ML-DFT (r2SCAN) gives the (001) surface of Rh2Pt6Zn (C2/m) an E_surf of 1.73 J/m2.